# Predictions of a model fitted to DFT for real and hypothetical materials

Q: What does ML-r2SCAN+rVV10 give for K2Y2CeTe6 [C2/m]?
A: The hole effective mass mp* is 1.1 m_e.

Task: estimate the ML-DFT-r2SCAN result for monoclinic TbGdH5 [C2/m, No. 12] (remark: 4f levels left out).
Answer: estimated energy gap 0.0 eV

Task: estimate the ML-DFT-r2SCAN result for rhombohedral Ca4SnS5 [R-3m, No. 166].
Answer: high-frequency dielectric constant ε∞ (r2SCAN) 5.9

Q: What does an ML model of a learned potential give for a-Ge–Si–Se (7 at.% Ge, 11 at.% Si and 82 at.% Se)?
A: The specific mass is 3.7 g/cm^3.

Q: What does ML-r2SCAN+rVV10 give for monoclinic GePPbSe5 [Pc, No. 7]?
A: The electron effective mass m* is 0.9 m_e.

Q: What does ML-DFT-r2SCAN give for the (0001) surface of CsGa3Th3Te3 [P-31m]?
A: The surface energy is 0.3 J m-2.

Q: What does ML-r2SCAN+rVV10 give for Zn2NiIrS5 [Cmcm]?
A: The enthalpy of formation is -0.6 eV/atom.

Q: What does ML-r2SCAN+U give for monoclinic La3NbAl6B2O18 [Pm, No. 6] (calculated at 300 K)?
A: The κL (isotopically pure) is 5 W/mK.